Approximate values: calculated results with some random noise added.

If approximate HSE06 is used for Sbᵢ migration in zinc-blende GaP (F-43m, no. 216, +1 charge state), the resulting migration barrier (in all three dimensions) is about 1.19 eV.
The approximate HSE06 result for the migration barrier (in all three dimensions) of Sb migration by the interstitial mechanism in In2O3 (Ia-3, bixbyite, charge +5) (remark: In r2SCAN a form with the displaced host atom further from the guest, or the host further rearranged, lies up to 1.4 eV below the lowest compact form) is about 2.12 eV.
In approximate PBE0, the transition level above valence band (+1/0) associated with substitutional Mg on the Al site neighboring substitutional Mg on the Al site in wurtzite AlN is about 0.2 eV.
With approximate r²SCAN+rVV10 with HSE06 band edges, the valence offset (film less substrate) for the BaAgSb(0001) (P6₃/mmc)/HfSe₂(0001) (P-3m1) interface is 1.1 eV.
Note that the approximate r²SCAN migration barrier (in all three dimensions) for Siᵢ migration in diamond-cubic Ge (Fd-3m, no. 227, neutral) is 0.69 eV.
Approximate HSE06 | the Ga vacancy neighboring substitutional Cd on the Ga site in cubic GaP (remark: Cd_Ga–v_Ga(0) can rearrange into a lower defect; the host may rearrange around Cd_Ga–v_Ga(0); Cd_Ga–v_Ga can rearrange into a lower defect; v_Ga can rearrange into a lower defect) | binding energy (positive if they attract) (between neutral defects) | about 2.0 eV
In approximate r²SCAN, the energy relative to the main interface site (in place of As, in the interior of Al0.5Ga0.5As) associated with Bi substituting for As at the Al₀.₅Ga₀.₅As/GaAs(001) heterointerface (impurity sheet density 1.56×10¹⁴ cm⁻²) is about 0.2 eV.
Approximate r²SCAN+rVV10 with HSE06 band edges electron barrier for Au(001) bonded to baddeleyite-structured ZrO₂(−111): 2.26 eV.
We report the approximate r²SCAN lowest energy found relative to the nearest pair (charge +2, 4.33 Å apart) for substitutional Hf on the Al site neighboring substitutional F on the O site in α-Al₂O₃ as -0.2 eV.
Turning to C in place of Ge or Si at the interface of Si0.5Ge0.5 on Si(111) (1.95×10¹⁴ per cm²) (remark: the alloy is an ordered stand-in), the approximate r²SCAN shift of the band offsets (Si0.5Ge0.5 less Si) amounts to about -0.05 eV.
Note on GeS on PdS2 (remark: this method failed a lab check: barrier for holes): hole barrier from the lower sheet into the upper with approximate r²SCAN+rVV10 with HSE06 band edges is about 0.03 eV.
For a system consisting of substitutional Sr on the Hf site neighboring substitutional N on the O site in HfO₂ (Pca2₁, no. 29), the approximate r²SCAN lowest energy found relative to the nearest pair (charge -3, 4.47 Å apart) is about -0.5 eV.
For Te substituting for As at the Al₀.₅Ga₀.₅As/GaAs(001) heterointerface (impurity sheet density 0.78×10¹⁴ cm⁻²), the approximate r²SCAN segregation energy (from the interior of GaAs) is about 0.03 eV.
